Learned estimates of DFT results.

PbTlBr3 [Pnma] / ML-r²SCAN+rVV10 / hole mass 1.09 m_e
GaAgK2F6 [Fm-3m] / ML-r2SCAN / hole mass 2.78 m_e
FrTlSnCl6 [P312] / ML-r²SCAN+rVV10 / hole mass 10.2 m_e
CoC6H2O4N2·4H2O [P-1] / ML-r2SCAN / hole mass 11.8 m_e
LaSrAs2 [P-62m] / ML-r²SCAN+rVV10 / hole mass 0.80 m_e
Gd3Te2S3 [C2/m] / ML-r²SCAN+rVV10 / hole mass 0.86 m_e
Mg2AgCs3Cl8 [P-3m1] / ML-r²SCAN+rVV10 / hole mass 8.4 m_e
BiAsSe3 [P21/c] / ML-r²SCAN+rVV10 / hole mass 0.93 m_e
BeHgTe2 [P3m1] / ML-HSE06 with spin-orbit coupling where it matters, averaged at 300 K, over all directions / mean hole mass in HSE06 0.37 mₑ
Cs3CoW3S3O9 [P-3m1] / ML-r²SCAN+U+rVV10 / hole mass 5.3 m_e
HfMnBi2S6 [I4mm] / ML-r²SCAN+rVV10 / hole mass 1.68 m_e
Rb2MgCd2Te4 [P3m1] / ML-r²SCAN+rVV10 / hole mass 0.82 m_e
CaBi2SiO6 [C2/c] / ML-r2SCAN / hole mass 3.13 m_e
Cr2UK2Ge10S18 [P1] / ML-r²SCAN+rVV10 / hole mass 7.2 m_e
PdKBO3 [P213] / ML-r2SCAN / hole mass 9.1 m_e
Rh2CoSr4O9 [P321] / ML-r²SCAN+U / hole mass 7.9 m_e
AlSiTe [R-3m] / ML-r²SCAN+rVV10 / hole mass 0.41 m_e
ZnMn3Zr4Se12 [P2/m] / ML-r²SCAN+rVV10 / hole mass 0.94 m_e
CeBr2Cl6 [C2/c] / ML-r²SCAN+rVV10 / hole mass 5.4 m_e
Mg3BaO4 [Cm] / ML-r2SCAN / hole mass 2.89 m_e
Cd4Ac3KGeTe6Se [R3m] / ML-r²SCAN+rVV10 / hole mass 0.68 m_e
Zn3Al12Sb3Te9As13 [P-1] / ML-HSE06 with spin-orbit coupling where it matters, averaged at 300 K, over all directions / mean hole mass in HSE06 0.60 mₑ
Rb4Br3F [Cmmm] / ML-r²SCAN+rVV10 / hole mass 4.3 m_e
ScCsF4 [C2221] / ML-r2SCAN / hole mass 14.8 m_e
Zr7Ba2O16 [R-3] / ML-r²SCAN+rVV10 / hole mass 3.8 m_e
Hg2Mg3O5 [C2/m] / ML-r2SCAN / hole mass 1.54 m_e
SnBi2Tl2O6 [P1] / ML-r²SCAN+rVV10 / hole mass 1.48 m_e
Sr3Ga2O6 [R-3c] / ML-r²SCAN+U / hole mass 4.5 m_e
Si28H29NO5 [P1] / ML-r²SCAN+rVV10 / hole mass 4.0 m_e
Pb3Na6P4S16 [C2/m] / ML-r²SCAN+rVV10 / hole mass 2.07 m_e
KYS2O8 [C2/m] / ML-r2SCAN / hole mass 6.0 m_e
Be6In3FeCu2Te12 [P-1] / ML-r2SCAN / hole mass 1.63 m_e